| formula | space group | functional | longitudinal sound velocity [km s⁻¹] |
|---|---|---|---|
| CaZnCl4 | I41/a | ML-r2SCAN+rVV10 | 4.49 |
| Pt4Ni2Al5MgO2 | P-3m1, #164 | ML-r²SCAN | 4.98 |